Ca2Ga3Zn in Cm, no. 8 was studied in ML-DFT-r2SCAN, where its elastic constant (C11) equals 108 GPa. LaHfSc2Be2Al2Ir8 in Pmmm, no. 47 was studied in ML-DFT-r2SCAN, where its elastic constant (C11) equals 327 GPa. Ni24P4Pd2AuSe2 in P4/mmm, no. 123 was studied in ML-DFT-r2SCAN, where its elastic constant (C11) equals 282 GPa. ScCo6Sb4 in P-6m2, no. 187 was studied in ML-DFT-r2SCAN, where its elastic constant (C11) equals 186 GPa. C8H10Ba3Cu2NO2 in P-1, no. 2 was studied in ML-r2SCAN+rVV10, where its elastic constant (C11) equals 55 GPa. Hf4WFe2 in R-3m was studied in ML-DFT-r2SCAN, where its elastic constant (C11) equals 225 GPa. Cu5Pt4O9 in C222_1, no. 20 was studied in ML-r2SCAN+U, where its elastic constant (C11) equals 253 GPa. Within ML-r2SCAN+rVV10 and HSE06, Eu12Mo2P4Cl18O19 in C2/m is found to have an elastic constant (C11) of 78 GPa.